# Values estimated by a neural network (not calculations)

a film of Pt (110) (Fm-3m) on SrMg₂Bi₂ (10-11) (P-3m1) was studied in ML-r2SCAN+rVV10 with HSE06 band edges (remark: this method failed a lab check), where its n-type barrier height equals 0.6 eV. Calcium diffusion via vacancies in hexagonal CaSrGe in P-62m, #189 (path: the easiest) was studied in ML-r2SCAN on a learned potential's paths, where its activation barrier for hopping equals 0.7 eV.